Neural-network predictions (not calculations):

We ran ML-r2SCAN+rVV10 with HSE06 band edges on CdSe(110) [F-43m] on CuAlS<sub>2</sub>(110) [I-42d], lattice match 2 and found that its valence band step from CuAlS<sub>2</sub> to CdSe is -0.18 eV.
When BeSe(100) [F-43m] on AlInAs<sub>2</sub>(001) [P-4m2] [zincblende (100)] is calculated with ML-r2SCAN+rVV10 with HSE06 band edges, the valence band step from AlInAs<sub>2</sub> to BeSe is -0.67 eV.
We ran ML-r2SCAN+rVV10 with HSE06 band edges on Ar(110) [Fm-3m] on ZrS<sub>3</sub>(001) [P2<sub>1</sub>/m], lattice match 2 and found that its valence band step from ZrS<sub>3</sub> to Ar is -4.48 eV.
We ran ML-r2SCAN+rVV10 with HSE06 band edges on SrS(100) [Fm-3m] on BaWO<sub>4</sub>(001) [I4<sub>1</sub>/a] and found that its valence band step from BaWO<sub>4</sub> to SrS is 2.80 eV.
When MoS<sub>2</sub>(0001) [R3m] on LiCl(100) [Fm-3m] is calculated with ML-r2SCAN+rVV10 with HSE06 band edges, the valence band step from LiCl to MoS<sub>2</sub> is 2.24 eV.
We ran ML-r2SCAN+rVV10 with HSE06 band edges on BiInO<sub>3</sub>(110) [Pna2<sub>1</sub>] on ZnTe(100) [F-43m], lattice match 2 and found that its valence band step from ZnTe to BiInO<sub>3</sub> is -2.02 eV.
We ran ML-r2SCAN+rVV10 with HSE06 band edges on K<sub>2</sub>S<sub>3</sub>(010) [Cmc2<sub>1</sub>] on IrF<sub>3</sub>(01-12) [R-3c] and found that its valence band step from IrF<sub>3</sub> to K<sub>2</sub>S<sub>3</sub> is -0.04 eV.
When I-42d ZnCN2(110) on P21/c Ba2TiO4(001) is calculated with ML-r2SCAN+rVV10 with HSE06 band edges, the valence band step from Ba<sub>2</sub>TiO<sub>4</sub> to ZnCN<sub>2</sub> is -0.07 eV.
We ran ML-r2SCAN+rVV10 with HSE06 band edges on BaSb<sub>2</sub>O<sub>6</sub>(11-20) [P-31m] on InGaO<sub>3</sub>(11-20) [P6<sub>3</sub>/mmc], lattice match 2 and found that its valence band step from InGaO<sub>3</sub> to BaSb<sub>2</sub>O<sub>6</sub> is -0.79 eV.
We ran ML-r2SCAN+rVV10 with HSE06 band edges on BiAlO<sub>3</sub>(11-20) [R3c] on Si(110) [Fd-3m], lattice match 3 and found that its valence band step from Si to BiAlO<sub>3</sub> is -2.87 eV.
We ran ML-r2SCAN+rVV10 with HSE06 band edges on P-3m1 Mg3Sb2(0001) on P4/nmm BaZrN2(001) and found that its valence band step from BaZrN<sub>2</sub> to Mg<sub>3</sub>Sb<sub>2</sub> is 1.43 eV.
We ran ML-r2SCAN+rVV10 with HSE06 band edges on K<sub>2</sub>MgH<sub>4</sub>(001) [I4/mmm] on CsS(101) [Immm], lattice match 2 and found that its valence band step from CsS to K<sub>2</sub>MgH<sub>4</sub> is -0.22 eV.